We used a machine-learned model to estimate what the named method would give for every value below; these are not calculations or measurements. Some random noise has been added.

For an extra Ru atom between lattice sites next to Sr on the Ge sublattice in germanium (remark: all defects neutral), ML-estimated HSE06 gives the pair binding energy as 2.5 eV.
For an extra Cr atom between lattice sites next to Pd occupying one Ge site in germanium, we find the ML-estimated HSE06 pair binding strength (energy by which the neutral pair lies below its separate neutral constituents) to be 2.1 eV.
ML-estimated r2SCAN+rVV10 predicts the interfacial work of separation (both surfaces relaxed, impurity retained by the one that binds it more strongly) for OsB2(210) (ruthenium diboride structure) coated with Sn(100), with F at 0.42 monolayer coverage at the boundary (remark: this method has passed no lab check, and failed one on pairs that react) to be 1.3 J/m².
Entry for the Ni_i defect adjacent to W on the Sr sublattice in tetragonal SrTiO3 (remark: all defects neutral): ML-estimated HSE06 defect-pair binding energy = 2.2 eV.
Result for rutile-type OsO2(110) coated with TiN(001), with 7.5 atoms of Cl per square nanometre at the boundary (remark: this method has passed no lab check, and failed one on pairs that react), ML-estimated r2SCAN+rVV10 level, work of separation (relaxed, with the impurity staying on whichever surface gives the lower energy): 1.3 J/m².
Based on ML-estimated r2SCAN, the segregation energy (energy change on moving the dopant from inside the semiconductor to its most stable interface site) for a single C interstitial at the junction of HfNi2Si2 and Si(111) (remark: an idealized interface) is estimated at about -1.97 eV.
The neutral-pair binding energy (positive when the pair is more stable than its separate neutral parts) obtained with ML-estimated HSE06 for bixbyite Y2O3 containing an extra Ta atom between lattice sites and substitutional N on the O site as nearest neighbours is about 4.48 eV.
In the ML-estimated HSE06 description of an interstitial Pd atom trapped by a complex of one vacancy and four Ga on adjoining lattice sites in Ge, the interstitial trapping energy (energy before capture minus energy after, neutral charge states throughout) is about 3.0 eV.
